These calculated values have been blurred a little, so none is exact.

Going by approximate r²SCAN, the maximum E_saddle among steps that move the dopant for v_Ti-mediated Zr_Ti diffusion in TiSi2 (Fddd, C54) should be 3.6 eV.
For v_S-mediated Se_S diffusion in WS2 (P6_3/mmc, bulk 2H, q=0) (remark: At the highest saddle the closed shell isn't the lowest electronic state; If the spin changes on the way, to 2 unpaired electrons, the barrier in r2SCAN could be as low as 3.18 eV; If the spin changes on the way, to 2 unpaired electrons, the barrier in HSE06 could be as low as 3.23 eV), the maximum E_saddle among steps that move the dopant at the approximate HSE level of theory is 3.13 eV.
If approximate HSE is used for v_Zn-mediated Al_Zn diffusion in ZnTe (q=-1), the resulting maximum E_saddle among steps that move the dopant is about 1.18 eV.
When v_Sn-mediated Si_Sn diffusion in SnO2 (P4_2/mnm, rutile, q=-4) is treated with approximate r²SCAN, the maximum E_saddle among steps that move the dopant is about 2.2 eV.
The maximum E_saddle among steps that move the dopant for v_In-mediated Ga_In diffusion in InP (q=-3), according to approximate r²SCAN, is 1.90 eV.
